# Neural-network predictions for materials that may not exist (not simulated directly)

Calculations on Ba2SeF2 (C2, #5) with ML-DFT (r2SCAN) yield a predicted band gap of 3.19 eV.
Calculations on the KNbO3/SrHf0.25Sn0.75O3 heterojunction, (001) orientation, at the in-plane lattice constant of CaTiO3 with an ML model of a dielectric-dependent hybrid + SOC (remark: this method failed a lab check) yield an electron barrier from the first layer into the second of 2.31 eV.
Calculations on BaFeSi3O9 (Ama2, #40) with ML-r2SCAN+U yield a shear modulus of 46.9 GPa.
With ML-r2SCAN+rVV10, we obtain for a rhombohedral CuGaO2 (01-12)/cubic Si (111) stack (remark: this method failed a lab check) a work of separation of 1.77 J/m².